Machine-learning estimates, not calculations

compound & method & remark & ideal work of separation [J/m^2] \\
\hline
Y3Ge4(001) on top of Ta(100) & ML-predicted r2SCAN+rVV10 & - & 3.25 \\
FeCo(110) on top of Hf3Ge2(100) & ML-predicted r2SCAN+rVV10 & - & 3.75 \\
MnBi(10-10) on top of FeRh(111) & ML-predicted r2SCAN+rVV10 & - & 2.37 \\
TiRu(110) on top of V(100) & ML-predicted r2SCAN+rVV10 & - & 4.4 \\
rock salt-type TiC(001)/Ta(110) interface & ML-predicted r2SCAN+rVV10 & this method has passed no lab check, and failed one on pairs that react & 4.17 \\
Ba3GeO(010) on top of Cu2CdSnS4(001) & ML-predicted r2SCAN+rVV10 & - & 1.23 \\
ScSi(010) on top of Pd(111) & ML-predicted r2SCAN+rVV10 & - & 3.9 \\
P4/nmm PaAs2(001) on Pm-3m TaIr3(111) & ML-predicted r2SCAN+rVV10 & - & 3.01 \\
P4/nmm Ta2Se(001) on P-1 HfZrO4(101) [baddeleyite (-101)] & ML-predicted r2SCAN+rVV10 & this method failed a lab check: work of separation & 0.55 \\
Pm-3m HfRu(111) on Fd-3m HfMo2(100) & ML-predicted r2SCAN+rVV10 & - & 5.13 \\
Re(0001) on top of TaIr3(100) & ML-predicted r2SCAN+rVV10 & - & 5.88 \\
VSi-terminated A15-type V3Si(001)/Al(001) interface & ML-predicted r2SCAN+rVV10 & this method has passed no lab check, and failed one on pairs that react & 3.19 \\
ScB12(111) on top of BaMg2As2(0001) & ML-predicted r2SCAN+rVV10 & this method failed a lab check: work of separation & 1.56 \\
P63/mmc MoSe2(0001) on R-3m Sr3V2O8(0001) & ML-predicted r2SCAN+rVV10 & - & 0.35 \\
TaB(111) on top of Nd2O3(01-11) & ML-predicted r2SCAN+rVV10 & this method failed a lab check: work of separation & 1.9 \\
WN(10-12) on top of hexagonal Si3N4(10-10) & ML-predicted r2SCAN+rVV10 & this method failed a lab check: work of separation & 3.38 \\
Pm-3m ScF3(110) on Fm-3m TmN(100) & ML-predicted r2SCAN+rVV10 & - & 0.72 \\
TaTe2(20-1) on top of TaB2(0001) & ML-predicted r2SCAN+rVV10 & - & 1.58 \\
P4/mmm PdHg(101) on R-3 ZnPtF6(01-12) & ML-predicted r2SCAN+rVV10 & this method failed a lab check: work of separation & 0.75 \\
Pm-3m ScPt3(110) on P63/mmc Ru2B3(10-11) & ML-predicted r2SCAN+rVV10 & - & 4.25 \\
TiN(100) on top of ZnRh2O4(100) & ML-predicted r2SCAN+rVV10 & this method failed a lab check: work of separation & 3.22 \\
TiAl(110) on top of cubic LaAlO3(110) & ML-predicted r2SCAN+rVV10 & this method failed a lab check: work of separation & 1.56 \\
Tc(0001) on top of monoclinic HfZrO4(001) [ferroelectric hafnia (100)] & ML-predicted r2SCAN+rVV10 & this method failed a lab check: work of separation & 1.9 \\
P63/mmc Lu(10-11) on P42/nmc ZrO2(101) & ML-predicted r2SCAN+rVV10 & this method failed a lab check: work of separation & 2.45 \\
Co2FeAl(111) on top of MgAu(111) & ML-predicted r2SCAN+rVV10 & - & 2.83 \\
Pm-3m TiTc(110) on Pnma CoB(001) & ML-predicted r2SCAN+rVV10 & - & 4.81 \\
Re(0001) on top of Nb3Ge(100) & ML-predicted r2SCAN+rVV10 & - & 4.47 \\
Au(110) on top of hexagonal BN(0001) & ML-predicted r2SCAN+rVV10 & this method failed a lab check: work of separation & 0.51 \\
PtP2(100) on top of tetragonal BaTiO3(100) & ML-predicted r2SCAN+rVV10 & - & 1.38 \\
WC(10-10) on top of CsGeI3(11-20) & ML-predicted r2SCAN+rVV10 & this method failed a lab check: work of separation & 0.43 \\
InN(11-20) on top of Ga2AsP(100) [zincblende (110)] & ML-predicted r2SCAN+rVV10 & - & 1.4 \\
B-terminated aluminium diboride-type YB2(0001)/Tl(0001) interface & ML-predicted r2SCAN+rVV10 & this method has passed no lab check, and failed one on pairs that react & 2.11 \\